Estimates from a network trained on simulations for materials that may not exist (not first-principles results):

Crystal & Space group & Method & Long-wavelength birefringence \\
\hline
monoclinic C$_{6}$H$_{5}$O$_{4}$N$_{3}$ & P2$_{1}$/c, #14 & ML-r2SCAN shifted to the HSE06 gap + SOC & 0.54 \\
KTlTeI6 & P312 & ML-r2SCAN+rVV10 shifted to the HSE06 gap & 0.064 \\
rhombohedral SnInCl$_{3}$ & R-3, #148 & ML-r2SCAN+rVV10 shifted to the HSE06 gap & 0.075 \\
monoclinic PdFe$_{2}$Ag$_{2}$O$_{6}$ & C2/m, #12 & ML-r2SCAN shifted to the HSE06 gap & 0.169 \\
monoclinic ZnNaRbBr$_{4}$ & P2$_{1}$/m, #11 & ML-r2SCAN shifted to the HSE06 gap + SOC & 0.0206 \\
tetragonal NH$_{4}$As$_{4}$F$_{13}$ & I-4, #82 & ML-r2SCAN shifted to the HSE06 gap & 0.0261 \\
monoclinic Cd$_{5}$SrBr$_{12}$ & C2/m, #12 & ML-r2SCAN+U+rVV10 shifted to the HSE06 gap & 0.029 \\
monoclinic Si$_{6}$H$_{8}$O$_{5}$ & P2/c, #13 & ML-r2SCAN+rVV10 shifted to the HSE06 gap & 0.064 \\
monoclinic InCsO$_{3}$ & Cc, #9 & ML-r2SCAN+rVV10 shifted to the HSE06 gap & 0.103 \\
monoclinic NpRbKCs$_{2}$TeO$_{8}$ & C2/m, #12 & ML-r2SCAN shifted to the HSE06 gap & 0.052 \\
monoclinic NbK$_{2}$F$_{7}$ & C2/c, #15 & ML-r2SCAN shifted to the HSE06 gap & 0.029 \\
SbP4O12 & P-1 & ML-r2SCAN shifted to the HSE06 gap & 0.065 \\
monoclinic C$_{12}$H$_{10}$Rb$_{2}$B$_{4}$O$_{10}$ & P2$_{1}$, #4 & ML-r2SCAN+rVV10 shifted to the HSE06 gap & 0.190 \\
rhombohedral IrCo$_{3}$O$_{6}$ & R3, #146 & ML-r2SCAN shifted to the HSE06 gap & 0.064 \\
Rb4Mn2O5 & Fddd & ML-r2SCAN+U shifted to the HSE06 gap & 0.139 \\
rhombohedral In$_{2}$Sc$_{3}$N$_{5}$ & R-3m, #166 & ML-r2SCAN shifted to the HSE06 gap & 0.091 \\
alpha-AlBaF$_{5}$ & - & ML-r2SCAN shifted to the HSE06 gap & 0.0056 \\
monoclinic RhLa$_{2}$BaO$_{6}$ & P2$_{1}$/c, #14 & ML-r2SCAN shifted to the HSE06 gap & 0.171 \\
triclinic PbAg$_{4}$Ce$_{2}$CaBr$_{16}$ & P-1, #2 & ML-r2SCAN+rVV10 shifted to the HSE06 gap & 0.241 \\
trigonal La$_{2}$PH$_{2}$I & P-3m1, #164 & ML-r2SCAN shifted to the HSE06 gap & 0.042 \\
Na3ScLa2S6 & C2/m & ML-r2SCAN+rVV10 shifted to the HSE06 gap & 0.139 \\
trigonal Sc$_{3}$TeI$_{7}$ & P3m1, #156 & ML-r2SCAN+rVV10 shifted to the HSE06 gap & 0.088 \\
LuMn4CoAs3O15 & P-1 & ML-r2SCAN+U shifted to the HSE06 gap & 0.073 \\
trigonal Mg$_{4}$Ca$_{3}$SrSb$_{4}$O$_{2}$ & P3, #143 & ML-r2SCAN+rVV10 shifted to the HSE06 gap & 0.102 \\